- Rb4Cd3F10 [I4/mmm]: ML-DFT (r2SCAN) (remark: without LO-TO splitting) highest optical phonon frequency at Γ 454 cm⁻¹
- AgIn(SO4)2 [C2/m, no. 12]: ML-DFT (r2SCAN) (remark: without LO-TO splitting) highest optical phonon frequency at Γ 1274 cm⁻¹
- Mg11Zn24BeO36 [Fmm2]: ML-hybrid DFT (HSE06) (remark: without LO-TO splitting) highest optical phonon frequency at Γ 658 cm⁻¹
- SrZrSi3O9 [P-6c2, no. 188]: ML-DFT (r2SCAN) (remark: without LO-TO splitting) highest optical phonon frequency at Γ 1128 cm⁻¹
- Cu2C3Te3 [P-1]: ML-DFT (r2SCAN) (remark: without LO-TO splitting) highest optical phonon frequency at Γ 1562 cm⁻¹
- Cs2La5Ag3O10 [P63/mmc]: ML-hybrid DFT (HSE06) (remark: without LO-TO splitting) highest optical phonon frequency at Γ 649 cm⁻¹
- Lu2AlSbO7 [Imma, no. 74]: ML-r²SCAN+U (remark: without LO-TO splitting) highest optical phonon frequency at Γ 831 cm⁻¹
- CaPd2Au [R-3m, no. 166]: ML-DFT (r2SCAN) (remark: without LO-TO splitting) highest optical phonon frequency at Γ 229 cm⁻¹